Surrogate-model predictions

boron nitride (F-43m), lithium substitutional on boron next to a beryllium substitutional on boron | ML-HSE06 (remark: shallow levels aren't counted) | (-1/-2) CTL above the VBM: 1.83 eV
theta-alumina (C2/m), potassium at an interstitial site next to a lanthanum substitutional on aluminum | surrogate HSE06 | binding energy (La(Al)^0 + K(i)^-1 -> (La(Al)-K(i))^-1, isolated defects minus complex): 0.63 eV